## a-C-H (7 at.% H, balance C, ρ = 2.401 g/cm³)
ML-r²SCAN+rVV10 results
remark: a learned potential made the glass
formation energy: 0.54 eV/atom

## a-Ge0.33Sb0.31Te0.14Se0.22
ML-r²SCAN+rVV10 results
remark: a learned potential made the glass
formation energy: 0.02 eV/atom

## a-Nb0.53La0.28Ti0.19O2.12
ML-r²SCAN+rVV10 results
remark: a learned potential made the glass
formation energy: -3.23 eV/atom

## amorphous As46Ge12Se42
ML-r²SCAN+rVV10 results
remark: a learned potential made the glass
formation energy: -0.03 eV/atom

## a-Ge0.53Si0.04Te0.37Se0.06
ML-r²SCAN+rVV10 results
remark: a learned potential made the glass
formation energy: 0.07 eV/atom

## a-Ga0.47Sn0.34Zn0.19O1.575
ML-r²SCAN+rVV10 results
remark: a learned potential made the glass
formation energy: -1.84 eV/atom

## a-Ge0.25Te0.11Se0.4S0.24
ML-r²SCAN+rVV10 results
remark: a learned potential made the glass
formation energy: -0.15 eV/atom

## amorphous Co58P13N16Ta13
ML-r2SCAN results
remark: a learned potential made the glass
formation energy: -0.17 eV/atom

## Al0.68Si0.32 metallic glass
ML-r²SCAN+rVV10 results
remark: a learned potential made the glass
formation energy: 0.08 eV/atom

## a-Ti0.47Al0.44Si0.09O1.78
ML-r²SCAN+rVV10 results
remark: a learned potential made the glass
formation energy: -3.22 eV/atom

## a-In0.43Ag0.15Te0.14S0.28
ML-r²SCAN+rVV10 results
remark: a learned potential made the glass
formation energy: -0.34 eV/atom

## a-Si0.55Sb0.16Te0.21Se0.08
ML-r²SCAN+rVV10 results
remark: a learned potential made the glass
formation energy: 0.08 eV/atom

## a-Ti0.82Ge0.18O2
ML-r²SCAN+rVV10 results
remark: a learned potential made the glass
formation energy: -3.00 eV/atom

## a-Si0.13Te0.48Se0.39
ML-r²SCAN+rVV10 results
remark: a learned potential made the glass
formation energy: -0.06 eV/atom

## amorphous Sn47Zn34Se10Ga9 oxide
ML-r²SCAN+rVV10 results
remark: a learned potential made the glass
formation energy: -1.72 eV/atom

## amorphous aluminum silicon oxynitride (Si/(Al+Si) = 0.41, N/(N+O) = 0.5)
ML-r²SCAN+rVV10 results
remark: a learned potential made the glass
formation energy: -2.11 eV/atom